Compound & Space group & Method & Volume-specific absorption cross-section σ$_{abs}$/V of a small sphere in H₂O (700–1350 nm) [μm²/μm³] \\
\hline
Mg8 Pd2 Sn1 & Imm2 & ML-r2SCAN & 4.00 \\